Estimated by a model fitted to DFT

Calculations on a silicon-on-oxygen substitution paired with a native oxygen interstitial (Si_O–O_i) in HfO2 (space group Pca2_1, orthorhombic) with surrogate HSE06 hybrid DFT (remark: shallow levels aren't counted) yield a transition level ε(2+/0) measured from the VBM of 3.32 eV.
With ML-estimated HSE06 hybrid DFT, we obtain for a magnesium-on-silicon substitution paired with a scandium-on-carbon substitution (MgSi–ScC) in 3C-SiC (space group F-43m, cubic) (remark: shallow levels aren't counted) a transition level ε(2+/1+) measured from the VBM of 0.36 eV.
With surrogate HSE06 hybrid DFT, we obtain for a magnesium-on-hafnium substitution paired with a tantalum-on-zirconium substitution (MgHf–TaZr) in ordered Hf0.5Zr0.5O2 (space group Pc, monoclinic) (an ordered alloy) (remark: shallow levels aren't counted) a transition level ε(1-/2-) measured from the VBM of 5.07 eV.
With ML-predicted HSE06 hybrid DFT, we obtain for a chlorine-on-nitrogen substitution paired with a chlorine-on-nitrogen substitution (ClN–ClN) in wurtzite AlN (remark: shallow levels aren't counted) a transition level ε(1+/0) measured from the VBM of 4.82 eV.